Estimates, from a fitted model

Input parameters for Zr$_3$As: ML-estimated linear thermal expansion coefficient = 11.6 ppm/°C
Input parameters for Gd$_2$Ni$_{0.4}$Cu$_{0.6}$O$_4$: ML-estimated linear thermal expansion coefficient = 15.6 ppm/°C